- fcc silver, Si at infinite dilution: ML-r2SCAN meta-GGA solution energy relative to the elemental solute 0.88 eV
- indium in I4/mmm, No. 139, Sn at infinite dilution: ML-r2SCAN meta-GGA solution energy relative to the elemental solute 0.41 eV